Surrogate-model predictions

According to ML-predicted DFT-HSE06, Al on Si's site next to F on C's site in 4H-SiC in P63mc has a binding energy E_b for Al(Si)⁻ + F(C)⁺ -> (Al(Si)-F(C))⁰ (isolated defects minus complex) of 1.39 eV.

At the ML-DFT-HSE06 level, the V(Hf)–As(O) center in HfO₂ (hafnium(IV) oxide) in Pca2₁, orthorhombic shows a binding energy E_b for As(O)³⁺ + V(Hf)²⁻ -> (As(O)-V(Hf))⁺ (isolated defects minus complex) of 6.4 eV.